Fm-3m LiBr(100) on R-3c Al2O3(0001) was studied in ML-r2SCAN+rVV10 (remark: this method failed a lab check), where its work of separation W$_{sep}$ equals 1.05 J m-2.
Within ML-r2SCAN+rVV10, a film of Sb(0001) on FePt(101) (remark: this method failed a lab check) is found to have a work of separation W$_{sep}$ of 1.56 J m-2.
Within ML-r2SCAN+rVV10, a film of AgBr(100) on ScSi(111) (remark: this method failed a lab check) is found to have a work of separation W$_{sep}$ of 1.23 J m-2.
Within ML-r2SCAN+rVV10, P-6c2 BaTiSi3O9(0001) on R-3m Bi2Se3(0001) (remark: this method failed a lab check) is found to have a work of separation W$_{sep}$ of 0.35 J m-2.
a film of Ti$_{2}$N(110) on Co$_{2}$AlSi$_{2}$(0001) was studied in ML-r2SCAN+rVV10 (remark: this method failed a lab check), where its work of separation W$_{sep}$ equals 4.16 J m-2.
Within ML-r2SCAN+rVV10, a film of TiGe$_{2}$(001) on SiO$_{2}$(001) (P4$_{1}$2$_{1}$2) (remark: this method failed a lab check) is found to have a work of separation W$_{sep}$ of 1.86 J m-2.
Within ML-r2SCAN+rVV10, F-43m TiCoSb(110) on P-3m1 Hf2N2S(0001) (remark: this method failed a lab check) is found to have a work of separation W$_{sep}$ of 1.82 J m-2.
a film of CsAuCl$_{3}$(100) on orthorhombic CaSnO$_{3}$(001) was studied in ML-r2SCAN+rVV10 (remark: this method failed a lab check), where its work of separation W$_{sep}$ equals 0.51 J m-2.
Within ML-r2SCAN+rVV10, Im-3m Cs(110) on Aem2 Ta3S2(010) (remark: this method failed a lab check) is found to have a work of separation W$_{sep}$ of 0.81 J m-2.
a film of cubic ZnS(111)A on Ar(111) was studied in ML-r2SCAN+rVV10 (remark: this method failed a lab check), where its work of separation W$_{sep}$ equals 0.17 J m-2.
a film of trigonal Si$_{3}$N$_{4}$(10$\bar{1}$0) on TbPO$_{4}$(110) was studied in ML-r2SCAN+rVV10 (remark: this method failed a lab check), where its work of separation W$_{sep}$ equals 1.96 J m-2.
a film of CoAl$_{2}$O$_{4}$(110) on LaFeO$_{3}$(110) was studied in ML-r2SCAN+rVV10 (remark: this method failed a lab check), where its work of separation W$_{sep}$ equals 2.86 J m-2.